{"formula": "cubic NbFeCaRaO₆", "sg": "No. 216", "xc": "ML-r²SCAN", "ε_elec from r2SCAN": 5.62}
{"formula": "rhombohedral TiTaBa₃Cs₅Si₂O₁₄", "sg": "No. 160", "xc": "ML-r²SCAN", "clamped-ion dielectric permittivity ε(∞)": 3.13}
{"formula": "CdTe(110) on a SrMg₂N₂(0001) substrate", "xc": "ML-r2SCAN+rVV10 with HSE06 band edges", "valence band step from SrMg₂N₂ to CdTe [eV]": -0.30}
{"formula": "SmBiO3", "sg": "Pnma", "xc": "ML-r²SCAN", "remark": "without LO-TO splitting", "highest Γ-point phonon frequency [cm^-1]": 569}
{"formula": "monoclinic NbYbO₄", "sg": "No. 15", "case": "at 300 K", "xc": "ML-r²SCAN", "lattice thermal conductivity κ_pure of isotopically pure material [W/mK]": 5.1}
{"formula": "ZrO₂-HfO₂-SiO₂ glass (molar ratio 66:30:4)", "xc": "ML-r²SCAN", "remark": "a learned potential made the glass", "static dielectric constant ε0": 21.7}
{"formula": "Nb₃Si₂(100) on a cubic PbTiO₃(100) substrate", "xc": "ML-r2SCAN+rVV10", "remark": "this method failed a lab check", "interface separation energy [J/m^2]": 2.58}
{"formula": "La₂O₃-Ta₂O₅-Al₂O₃ glass (molar ratio 57:23:20)", "xc": "ML-r²SCAN", "remark": "a learned potential made the glass", "static dielectric constant ε0": 20.8}
{"formula": "tetragonal Ag₃Mg", "sg": "No. 123", "xc": "ML-r²SCAN", "rigidity modulus [GPa]": 26.1}
{"formula": "rhombohedral MoZr₃N₄(011̄8) surface", "sg": "No. 166", "xc": "ML-RPBE", "ΔE_C (RPBE) [eV]": 2.37}
{"formula": "triclinic TaZnCa₂O₅F(100) surface", "sg": "No. 2", "xc": "ML-r²SCAN", "γ_surf [J/m^2]": 0.95}
{"formula": "tetragonal Cu₂SiO₃", "sg": "No. 139", "xc": "ML-r²SCAN", "CBM effective mass [m0]": 0.70}